Estimates, from a fitted model

Columns: ML-estimated band gap [electron volts]; ML-estimated maximum zone-centre phonon frequency [cm⁻¹]; ML-estimated volume per atom [Å³ per atom]; ML-estimated thermal expansion coefficient [ppm/K]
SnCu2O4: 1.96, 680, 11.11, 9.5
Sm3FeAg3S7: 1.35, 320, 21.0, 11.8
Sm3GaTe6 (Cmc21): 0.91, 190, 31.8, 13.4
Ir0.67O0.2S1.8: 1.24, 570, 16.23, 8.3
Cs2AgBi0.55Sb0.45Br6: 2.15, 190, 36.0, 25.7
BaAgS2: 1.93, 320, 25.2, 15.5
Ta7Fe2Ag3O21: 2.54, 870, 11.87, 5.8
ZnO0.2Se0.8: 2.30, 400, 20.3, 8.1